AlP3Y4 (P6_3/mmc, #194) by ML-r²SCAN -> Pugh ratio (K/G) 1.62
GaIrMg (I2_12_12_1, #24) by ML-r²SCAN -> Pugh ratio (K/G) 2.12
Pd5SSr (P4/mmm, #123) by ML-r²SCAN -> Pugh ratio (K/G) 3.69
CaRu2Zn3 (P6/mmm, #191) by ML-r²SCAN -> Pugh ratio (K/G) 2.27
AlCuNb (P4/nmm, #129) by ML-r²SCAN -> Pugh ratio (K/G) 1.93
In4PtTm5 (P4/mmm, #123) by ML-r²SCAN -> Pugh ratio (K/G) 2.33
Cl18Gd2HgRb4Rh2 (P-1, #2) by ML-r2SCAN+rVV10 -> Pugh ratio (K/G) 2.08
C7H7CoNO6 (C2/c, #15) by ML-r2SCAN+rVV10 -> Pugh ratio (K/G) 2.07
Bi3S12Sb2Sc14 (Cc, #9) by ML-r²SCAN -> Pugh ratio (K/G) 1.66
I9Rb3V2 (P6_3/mmc, #194) by ML-r2SCAN+U+rVV10 -> Pugh ratio (K/G) 2.72
Hf5Cu2B3 (P21/m) by ML-r²SCAN -> Pugh ratio (K/G) 1.87
Cu2HfPb2S5 (C2/m, #12) by ML-r²SCAN -> Pugh ratio (K/G) 2.00
Sb5Te4 (I4/m, #87) by ML-r²SCAN -> Pugh ratio (K/G) 2.72
AlBiHf2Rh2 (I-42d, #122) by ML-r²SCAN -> Pugh ratio (K/G) 2.44
MgOZr3 (Cmcm, #63) by ML-r²SCAN -> Pugh ratio (K/G) 1.75
V4Ni2Mo5Pd2 (Cmmm) by ML-r²SCAN -> Pugh ratio (K/G) 2.49